Learned estimates of DFT results for real and hypothetical materials (not calculations):

Task: estimate the ML-r²SCAN on a learned potential's paths result for Zn vacancy (V_Zn) diffusion in Cr2ZnRu (#194) (path: the easiest).
Answer: diffusion energy barrier 0.8 eV

Task: estimate the ML-r²SCAN on a learned potential's paths result for interstitial Zn diffusion in Zn8SbAs7 (#216) (ion charge: 3, path: the easiest).
Answer: diffusion energy barrier 0.5 eV

Q: What does ML-r²SCAN on a learned potential's paths give for Ti vacancy (V_Ti) diffusion in trititanium aluminide (Ti3Al) (#223) (path: the easiest)?
A: The diffusion energy barrier is 0.5 eV.

Task: estimate the ML-r²SCAN+rVV10 on a learned potential's paths result for Te vacancy (V_Te) diffusion in Sc10Te9Se6 (#62) (ion charge: -2, path: the easiest).
Answer: diffusion energy barrier 1.4 eV

Task: estimate the ML-r²SCAN on a learned potential's paths result for Mo migration by the interstitial mechanism in Mg4Mo5Zn (P4/mmm) (path: the easiest).
Answer: diffusion energy barrier 0.6 eV

Task: estimate the ML-HSE06 on a learned potential's paths result for Zn vacancy (V_Zn) diffusion in Ca2ZnWO6 (#14) (ion charge: 2, path: the easiest).
Answer: diffusion energy barrier 2.3 eV

Q: What does ML-r²SCAN on a learned potential's paths give for Nb migration by the vacancy mechanism in Nb (Im-3m) (path: the easiest)?
A: The diffusion energy barrier is 0.5 eV.

Q: What does ML-r²SCAN+rVV10 on a learned potential's paths give for Ca migration by the interstitial mechanism in Ca2CuTeO6 (P21/c) (charge: 2, path: the easiest)?
A: The diffusion energy barrier is 0.6 eV.